Q: What does ML-GW (G0W0 from r2SCAN) give for KMg2(BF4)F4 (C2/m)?
A: The predicted energy gap is 11.3 eV.

Task: estimate the ML-r²SCAN result for Ti8O15(111) surface (Cmce) (from the bulk band edges).
Answer: ionization potential (IP) 4.3 eV

Task: estimate the ML-r²SCAN result for amorphous Co48Fe29B23 (remark: a learned potential made the glass; the modulus is about 15% above a fully relaxed glass's).
Answer: Young's modulus E 186 GPa

Q: What does ML-HSE give for substitutional vanadium on the Zn site in Y2ZnS4 (Pnma) (remark: further charges may be stable)?
A: The ε(+/0) − E_v is 1.9 eV.

Task: estimate the ML-r2SCAN with HSE06 band edges result for N on O's site in BiCuW2O8 (P-1) (in the growth that favours it most) (remark: further charges may be stable).
Answer: formation energy with the Fermi level at midgap 2.4 eV

Task: estimate the ML-r2SCAN with HSE06 band edges result for TaB2 on 6H-SiC(000-1) (remark: this method failed a lab check).
Answer: n-type Schottky barrier 0.2 eV

Task: estimate the ML-r²SCAN result for CsKSi2 (C2/c).
Answer: bulk elastic modulus 14 GPa

Q: What does ML-r2SCAN+rVV10 give for C2H7AgN6O (P21/c) (remark: without LO-TO splitting)?
A: The maximum zone-center phonon frequency (no LO-TO splitting) is 3547 cm⁻¹.

Q: What does ML-r2SCAN+rVV10 with HSE06 band edges give for C2/m CuAl(001) on I4/mmm Ca4Bi2O(001) (remark: this method failed a lab check)?
A: The n-type Schottky barrier is 0.7 eV.

Task: estimate the ML-r²SCAN result for amorphous Sn25Ge27Te14S34 (at.%) (remark: a learned potential made the glass).
Answer: zero-frequency dielectric constant 31

Q: What does ML-HSE give for Ba2GdSbO6 (P21/c)?
A: The high-frequency dielectric constant ε_∞ is 3.8.

Q: What does ML-r2SCAN+rVV10 give for Co(0001)/YAlO3(010) (orthorhombic perovskite type) (remark: this method failed a lab check)?
A: The separation work is 2.1 J/m^2.

Q: What does ML-r²SCAN give for Y2ScInC (C2/m)?
A: The ρ(300 K) is 80 micro-ohm cm.

Q: What does ML-r2SCAN+rVV10 give for Zn2Ge2Sb3P (C2)?
A: The bulk elastic modulus is 61 GPa.

Task: estimate the ML-r²SCAN result for K3MoH8 (I-42m).
Answer: predicted energy gap 1.8 eV

Q: What does ML-r²SCAN give for the (110) surface of Ba21La6O26 (Immm)?
A: The surface energy per unit area is 0.4 J/m^2.

Q: What does ML-r2SCAN+rVV10 with HSE06 band edges give for rhombohedral LaCuO2(01-12) on a hexagonal AlN(10-10) substrate, fit 3?
A: The valence band offset (LaCuO2 relative to AlN) is 0.4 eV.

Task: estimate the ML model of the study of a defect (r2SCAN, against HSE06's band edges) result for the H interstitial in Ba3Mo2O9 (R-3m) (remark: further charges may be stable).
Answer: defect formation energy at mid-gap under the most favorable growth conditions -0.1 eV

Q: What does ML-r2SCAN+rVV10 with HSE06 band edges give for Pd on Sr's site in Sr2PdS4 (Ama2) (remark: further charges may be stable)?
A: The ε(+/0) − E_v is 0.4 eV.

Task: estimate the ML-DD-RSH-CAM result for the H interstitial in orthorhombic antiperovskite Ca3SiO (Pnma) (remark: further charges may be stable).
Answer: ε(+/0) − E_v 0.5 eV

Task: estimate the ML-r²SCAN result for Mn2CrIn18Fe4Pd3 (P1).
Answer: formation energy from the elements -0.1 eV atom⁻¹

Task: estimate the ML-r2SCAN+rVV10 result for Ga2TeS4(111) surface (C2/m).
Answer: ionization potential (IP) 5.6 eV

Q: What does an ML model of the study of adsorption in HSE06 (starting from r2SCAN's structures) give for Sc3Cr3GeB12(110) surface (Pbam)?
A: The DFT-HSE06 adsorption energy of atomic oxygen is -2.1 eV.

Task: estimate the ML-r²SCAN result for an isolated Ru solute atom in manganese metal (Mn) (I-43m).
Answer: dissolution energy from the elemental solute -0.7 eV